Estimated by a model fitted to DFT

surrogate DFT-HSE06 run on diamond-cubic Ge (Fd-3m), interstitial Na next to interstitial vanadium (V, which isn't a vacancy) finished: binding energy (positive if they attract) (Na_i(+1) + vanadium_i(0) → Na_i–vanadium_i(+1)) = 0.33 eV
ML-estimated HSE06 run on θ-Al2O3 (C2/m), one P atom in place of a host O atom next to the Ge-on-Al substitution (remark: shallow levels aren't counted) finished: ε(0/-2) − E_V = 5.87 eV